Machine-learning estimates, not calculations

surrogate r²SCAN gives interstitial La (La_i) diffusion in SiC in P63mc (4H, +1 charge state) a migration barrier of 2.28 eV.
surrogate HSE gives interstitial Re (Re_i) diffusion in ZrO2 in P42/nmc (tetragonal, +1 charge state) a migration barrier of 2.24 eV.
ML-predicted HSE gives interstitial Fe (Fe_i) diffusion in Al2O3 in R-3c (corundum, neutral) a migration barrier of 1.99 eV.